Estimated by a model fitted to DFT

ML-estimated r2SCAN+rVV10 run on I4/mmm WSi2(001) on R-3 BaSnF6(10-10) (remark: this method failed a lab check: work of separation) finished: work of separation (WoS) = 0.6 J m⁻²
ML-estimated r2SCAN+rVV10 run on orthorhombic perovskite-type LaGaO3(120)–V(110) interface (remark: this method failed a lab check: a work of adhesion's change between two substrates) finished: interfacial cleavage energy = 2.8 J m⁻²